Task: estimate the ML-r2SCAN+rVV10 result for monoclinic Ba2 Cu1 In3 Sr2 Te9 Zn1 (space group P2₁/c, monoclinic) (calculated at 300 K).
Answer: wavenumber below which vibrational modes carry 50% of the heat current 22.6 cm-1

Task: estimate the ML-r2SCAN result for rhombohedral Ca1 N1 Se1 Y1 (space group R3m, rhombohedral) (calculated at 300 K).
Answer: wavenumber below which vibrational modes carry 50% of the heat current 87.7 cm-1

Task: estimate the ML-r2SCAN result for rhombohedral Ag2 Al1 Cu1 F7 (space group R32, rhombohedral) (calculated at 300 K).
Answer: wavenumber below which vibrational modes carry 50% of the heat current 53.2 cm-1

Q: What does ML-r2SCAN give for orthorhombic Ca1 O4 Zn3 (space group Pmn2₁, orthorhombic) (calculated at 300 K)?
A: The wavenumber below which vibrational modes carry 50% of the heat current is 64.5 cm-1.

Task: estimate the ML-r2SCAN result for trigonal aluminum niobate (space group P3₁21, trigonal) (calculated at 300 K).
Answer: wavenumber below which vibrational modes carry 50% of the heat current 50.0 cm-1

Q: What does ML-r2SCAN give for triclinic Au1 Na1 Pt14 S8 Se7 (space group P1̄, triclinic) (calculated at 300 K)?
A: The wavenumber below which vibrational modes carry 50% of the heat current is 39.7 cm-1.

Q: What does ML-r2SCAN give for tetragonal Mg3 O7 Sn2 (space group I4/mmm, tetragonal) (calculated at 300 K)?
A: The wavenumber below which vibrational modes carry 50% of the heat current is 79.9 cm-1.

Task: estimate the ML-r2SCAN result for SrAuScTe3 (space group Cmcm) (at 300 K).
Answer: wavenumber below which vibrational modes carry 50% of the heat current 30.0 cm-1

Task: estimate the ML-r2SCAN result for LiThBiTe (space group P-3m1) (at 300 K).
Answer: wavenumber below which vibrational modes carry 50% of the heat current 40.2 cm-1

Task: estimate the ML-r2SCAN result for Sr3Ga2P4 (space group Pmn21) (at 300 K).
Answer: wavenumber below which vibrational modes carry 50% of the heat current 43.3 cm-1

Task: estimate the ML-r2SCAN result for SnPtTeO6 (space group Pc) (at 300 K).
Answer: wavenumber below which vibrational modes carry 50% of the heat current 69.6 cm-1

Q: What does ML-r2SCAN give for monoclinic Ca2 O8 Ti1 Zr2 (space group C2/m, monoclinic) (calculated at 300 K)?
A: The wavenumber below which vibrational modes carry 50% of the heat current is 63.0 cm-1.

Q: What does ML-r2SCAN give for tetragonal Al1 Cu1 O3 S1 Sr2 (space group P4/nmm, tetragonal) (calculated at 300 K)?
A: The wavenumber below which vibrational modes carry 50% of the heat current is 89.3 cm-1.

Task: estimate the ML-r2SCAN result for hexagonal Hf1 N4 Zr2 (space group P6₃/mmc, hexagonal) (calculated at 300 K).
Answer: wavenumber below which vibrational modes carry 50% of the heat current 94 cm-1

Q: What does ML-r2SCAN+U give for tetragonal F8 Na1 Sr2 U1 (space group I4/mmm, tetragonal) (calculated at 300 K)?
A: The wavenumber below which vibrational modes carry 50% of the heat current is 46.2 cm-1.

Q: What does ML-r2SCAN+U give for cubic In2 Mn2 O7 (space group Fd3̄m, cubic) (calculated at 300 K)?
A: The wavenumber below which vibrational modes carry 50% of the heat current is 67.7 cm-1.

Task: estimate the ML-r2SCAN result for orthorhombic Bi1 Mn1 S3 Sb1 (space group Cmcm, orthorhombic) (calculated at 300 K).
Answer: wavenumber below which vibrational modes carry 50% of the heat current 34.5 cm-1

Task: estimate the ML-r2SCAN+rVV10 result for tetragonal Ba1 O11 Si2 Te3 Zn1 (space group P4₂/m, tetragonal) (calculated at 300 K).
Answer: wavenumber below which vibrational modes carry 50% of the heat current 40.2 cm-1

Task: estimate the ML-r2SCAN+rVV10 result for monoclinic Ba2 S2 Se2 Si1 (space group P2₁/m, monoclinic) (calculated at 300 K).
Answer: wavenumber below which vibrational modes carry 50% of the heat current 33.6 cm-1

Task: estimate the ML-r2SCAN+rVV10 result for orthorhombic La2 Mn1 Se5 Sn1 (space group Cmc2₁, orthorhombic) (calculated at 300 K).
Answer: wavenumber below which vibrational modes carry 50% of the heat current 34.2 cm-1

Task: estimate the ML-r2SCAN result for triclinic B1 Te3 Y1 (space group P1̄, triclinic) (calculated at 300 K).
Answer: wavenumber below which vibrational modes carry 50% of the heat current 28.7 cm-1

Q: What does ML-r2SCAN give for NiTeO4 (space group Cmcm) (at 300 K)?
A: The wavenumber below which vibrational modes carry 50% of the heat current is 73.3 cm-1.

Q: What does ML-r2SCAN+rVV10 give for monoclinic Ca1 Li1 Sc1 Te3 (space group P2₁/m, monoclinic) (calculated at 300 K)?
A: The wavenumber below which vibrational modes carry 50% of the heat current is 34.8 cm-1.

Q: What does ML-r2SCAN give for tetragonal As3 Ga5 S1 Se2 (space group P4̄2m, tetragonal) (calculated at 300 K)?
A: The wavenumber below which vibrational modes carry 50% of the heat current is 49.0 cm-1.